Estimates, from a fitted model

For each compound: ML-estimated bulk modulus K [gigapascals]; ML-estimated volume per atom [Å³]; ML-estimated modulus of rigidity [GPa]; ML-estimated heat of formation [eV/atom]
Ca2.85Cd0.15Fe2H12O12 | 64 8.68 30.5 -1.63
Tl2SnBr6 | 17.3 31.9 8.8 -0.93
Cr(BrO3)2 | 17.7 16.03 10.7 -0.47
Ce2ZrP2O10 | 115 13.06 57 -3.41
CrPd3 | 167 14.49 64 -0.11
Sr4Cd2O7 | 99 15.63 49.6 -2.40
NdFeAsO0.92F0.08 | 96 16.94 48.6 -1.94
RbVC2O6 | 48.2 12.87 25.8 -2.00